Properties predicted by machine learning for real and hypothetical materials:

formula & symmetry & theory & spectral reflectance R(λ) at 450 nm [%] \\
\hline
Y-Ir-Al compound YIr2Al2 & P4/nmm, no. 129 & ML-r2SCAN meta-GGA & 54.7 \\
copper bismuth selenide CuBiSe2 & Cm, no. 8 & ML-r²SCAN+rVV10 & 42.3 \\
Zr2Pd & P4/mmm & ML-r2SCAN meta-GGA & 56.2 \\
Ti-Ga-Al compound TiGa4Al & P21/m, no. 11 & ML-r2SCAN meta-GGA & 64.8 \\
Ti-Ta-Hg compound TiTa2Hg & I4/mmm, no. 139 & ML-r2SCAN meta-GGA & 51.0 \\
Sb4Ge & Immm, no. 71 & ML-r2SCAN meta-GGA & 87.6 \\
silver bismuth phosphide Ag4BiP & P4/mmm, no. 123 & ML-r²SCAN+rVV10 & 51.3 \\
CdNiH3 & Pm-3m & ML-r2SCAN meta-GGA & 32.3 \\
La8GaSi4Ge3 & R3m & ML-r2SCAN meta-GGA & 44.4 \\
calcium iridium gold germanide Ca2Ir3AuGe4 & P-4m2, no. 115 & ML-r2SCAN meta-GGA & 44.5 \\
V4GaAl & Cmmm & ML-r2SCAN meta-GGA & 54.7 \\
Y-Ru-Au compound Y5RuAu4 & P4/mmm, no. 123 & ML-r2SCAN meta-GGA & 37.1 \\